Within ML-r²SCAN, Pd2Bi3 (I4/mmm) is found to have a ρ(300 K) of 29.2 μΩ·cm.

Rb3PuO4 (P2/c) was studied in ML-r2SCAN+U, where its CBM effective mass equals 20.1 m_e.

amorphous Se85Sc15 oxide was studied in ML-r²SCAN (remark: a learned potential made the glass), where its ΔE_form equals -1.72 eV atom⁻¹.

Within ML-GGA-PBEsol, V3SN (R3m) is found to have a shear modulus μ of 103 GPa.

Within ML-r²SCAN, Sr3CrN4 (Pbca) is found to have a static relative permittivity of 15.1.

Within ML-r²SCAN, B22C64Si14 glass (density 2.527 g/cm³) (remark: a learned potential made the glass) is found to have an ε_s of 14.5.

Se58Sb18S16Ge8 glass was studied in an ML model of a learned potential, where its dens. equals 4.36 g/cm^3.

AlO0.63N0.58 glass was studied in ML-r2SCAN+rVV10 (remark: a learned potential made the glass), where its dens. equals 3.08 g/cm^3.

the GeSn (Sn content 12.5%)/InAlAs (In content 25%) interface, pseudomorphic on Ge(110) was studied in ML-HSE06 + spin-orbit coupling (remark: this method failed a lab check), where its conduction band offset of In0.25Al0.75As with respect to Ge0.875Sn0.125 equals 0.23 eV.

Cu3GeO4 (Cm) was studied in ML-r²SCAN, where its bare plasma frequency ω_pl equals 0.99 eV.

Within ML-r²SCAN, YRuIr2B (Pmmm) is found to have an estimated bandgap of 0.00 eV.

β-Ga2O3(001) covered by NbGa3 was studied in ML-r2SCAN with HSE06 band edges (remark: this method failed a lab check), where its n-type SBH equals 0.74 eV.